Values estimated by a neural network for possibly hypothetical materials.

Calculations on 2L-SnBi2S4 with ML-r²SCAN+rVV10 (remark: this method failed a lab check) yield a work of separation of 0.280 J/m².
With ML-r²SCAN, we obtain for the (0001) surface of Sr2Pt3O8 (space group R-3m) an ionization potential of 1.95 eV.
With ML-r²SCAN+rVV10, we obtain for Ag (111) bonded to ReB2 (10−10) (rhenium diboride structure) (remark: this method failed a lab check) a work of separation of 2.74 J/m².
With ML-r²SCAN with HSE06 band edges, we obtain for the O vacancy in orthorhombic K2SbO6P (space group Pnma, No. 62) (remark: further charges may be stable) a transition level above valence band (0/-1) of 4.29 eV.
With ML-HSE, we obtain for amorphous SiLaTiOxNy (Si:La:Ti = 86:10:4, O:N = 80:20) (remark: a learned potential made the glass) an estimated gap with tail states of 3.89 eV.
With ML-r²SCAN, we obtain for Ba2Si3O8 (space group P21) (at 300 K) an isotopically pure lattice thermal conductivity of 1.43 W/(m K).
With ML-r²SCAN, we obtain for Na3MoO4F (space group Pnma) (remark: without LO-TO splitting) a highest zone-center phonon of 947 cm-1.
With ML-r²SCAN, we obtain for monoclinic ScYCa4N4 (space group P2/m, No. 10) a plasma energy in r2SCAN of 1.96 eV.
With ML-HSE, we obtain for monoclinic CuIn6I12 (space group Pm, No. 6) an estimated band gap of 1.44 eV.
Calculations on the tetragonal Co8Ga(411) surface (space group I4/mmm, No. 139) with ML-r²SCAN yield a surface energy of 2.33 J/m2.
Calculations on rhombohedral Pt2Fe6YBaSb24 (space group R-3, No. 148) with ML-r²SCAN yield a formation energy of -0.22 eV/atom.
With ML-HSE, we obtain for Sr2TiTa2TeO12 (space group P3) an estimated band gap of 4.64 eV.
Calculations on amorphous NbTaO5 on monolayer MoTe2 with ML-r²SCAN with hybrid band edges (remark: a learned potential made the glass; this method failed a lab check) yield an electron barrier of -0.03 eV.
Calculations on the neutral O vacancy in rhombohedral SnIn2FeO6 (space group R3, No. 146) (O-rich) with ML-r²SCAN yield a formation energy of 3.98 eV.
With ML-HSE, we obtain for N on O's site in Ba2Y2O5 (space group C2/m) (remark: further charges may be stable) a transition level above valence band (0/-1) of 1.95 eV.
Calculations on monoclinic Ti6Sr2O11N2 (space group C2/m, No. 12) with ML-HSE yield an estimated band gap of 3.16 eV.
Calculations on amorphous Si80Fe20 oxynitride with 37% N with ML-r²SCAN (remark: a learned potential made the glass) yield a static dielectric constant of 6.81.
Calculations on a N self-interstitial in cubic ScN (space group F-43m, No. 216) (in the growth that favours it most) with ML-r²SCAN+rVV10 with HSE06 band edges (remark: further charges may be stable) yield a formation energy with Fermi level in mid gap of 3.30 eV.
Calculations on monoclinic NbTi14La2AsO36 (space group P21/m, No. 11) with ML-r²SCAN yield an estimated band gap of 2.77 eV.
With ML-r²SCAN, we obtain for AgSb2 (space group I4/mcm) an estimated band gap of 0.00 eV.
Calculations on the O vacancy in monoclinic Os3Ag3La4Sr9Se6O36 (space group C2, No. 5) with ML-DD-RSH-CAM (remark: further charges may be stable) yield a transition level above valence band (0/-1) of 2.21 eV.
Calculations on amorphous Zn27Cr16Se57 with ML-r²SCAN+rVV10 (remark: a learned potential made the glass) yield a formation energy of -0.54 eV/atom.
Calculations on a neutral S vacancy in PtTiSF6 (space group C2221) (S-rich) with ML-r²SCAN+U yield a formation energy of 1.65 eV.
Calculations on orthorhombic ZnPt5Sc6 (space group Immm, No. 71) with ML-r²SCAN yield a bulk modulus of 137 GPa.
Calculations on CoMn4O8 (space group C2/m) with ML-r²SCAN+U yield a bulk modulus of 102 GPa.
Calculations on the Ra–Nd exchange defect in hexagonal Ru2NdRa3O9 (space group P63/mmc, No. 194) (charge: 0) with ML-r²SCAN yield an energy to exchange two nearby atoms of 2.62 eV.
With ML-r²SCAN+rVV10 with HSE06 band edges, we obtain for the cubic CaS (100)/orthorhombic SrH2 (100) interface a valence offset (film less substrate) of 0.13 eV.
With ML-r²SCAN+rVV10, we obtain for orthorhombic Pt2Ba3 (space group Ibam, No. 72) an estimated band gap of 0.00 eV.
With ML-r²SCAN with hybrid band edges, we obtain for the 1L WSe2–amorphous Al0.7Si0.3O1.65 interface (remark: a learned potential made the glass; this method failed a lab check) an electron barrier of 1.50 eV.
Calculations on amorphous In23Se67S10 with ML-r²SCAN+rVV10 (remark: a learned potential made the glass) yield a density of 4.83 g/cm³.
Calculations on the interface between ErAu and Si (100), with interfacial Sb with ML-r²SCAN with HSE06 band edges (remark: this method failed a lab check; 4f levels left out) yield an electron barrier of 0.15 eV.
Calculations on rhombohedral Au6Pd12Zr (space group R-3, No. 148) with ML-r²SCAN yield a formation energy of -0.25 eV/atom.